Neural-network predictions for known or invented materials (not first-principles results).

When Cs₄KLiYLuI₁₂ (Cm) is calculated with ML-r2SCAN+U+rVV10 shifted to the HSE06 gap, the α_dir(589 nm) is 0 per μm.

We ran ML-r2SCAN+rVV10 on C₈H₈ClN₃S (P1̄) and found that its mass per unit volume is 1.6 g/cm3.